Within ML-r2SCAN+U, Fe$_3$ZnZr$_2$F$_{19}$ in P2$_1$/c, No. 14 (remark: without LO-TO splitting) is found to have a highest phonon wavenumber at q = 0 (without LO–TO splitting) of 676 cm⁻¹. Within ML-r2SCAN meta-GGA, a neutral La vacancy in La2ZrO5 in Pmmn (La-rich) is found to have an energy of formation of 12.88 eV. KYTe$_2$O$_6$ in Pnma, No. 62 was studied in ML-r2SCAN meta-GGA, where its K$_0$ equals 32.8 GPa. Within an ML model of a learned potential, Se$_{51}$Ge$_{37}$Si$_{12}$ glass is found to have a dens. of 4.21 g/cm3. Within ML-r2SCAN+rVV10, the AgMg(110)–MoO$_2$($\bar{1}$01) interface (remark: this method failed a lab check) is found to have a reversible work per unit area to separate the interface into two free surfaces of 1.49 J m-2. Within ML-r2SCAN+rVV10, without spin-orbit coupling, over all directions, CaSmCsSe$_3$ in Cmcm, No. 63 is found to have an electron band mass of 0.59 m_e. Within ML-r2SCAN+rVV10, ordered LaSb$_{0.25}$As$_{0.5}$P$_{0.25}$ in P2/m, No. 10 is found to have an enthalpy of formation of -1.74 eV atom⁻¹. Within ML-r2SCAN+D3, Se$_{64}$Ga$_{18}$S$_{11}$Ge$_7$ glass (remark: a learned potential made the glass) is found to have a predicted band gap E$_g$ excluding band-tail states of 1.48 eV.